These calculated values have been blurred a little, so none is exact

1. tungstenite (tungsten disulfide) (P63/mmc), Cl replacing S next to N replacing S: approximate HSE06 hybrid DFT binding energy of the complex (energy released on pairing) for Cl_S^{+} + N_S^{-} → (Cl_S–N_S)^{0} 0.96 eV
2. wurtzite zinc oxide (P63mc), Cu replacing Zn next to a Li interstitial: approximate HSE06 hybrid DFT binding energy of the complex (energy released on pairing) for neutral pair from neutral constituents 0.82 eV